Formula  Functional  Remark  Mean coordination number
amorphous Ta6In4S90  ML-r²SCAN+rVV10  a learned potential made the glass  2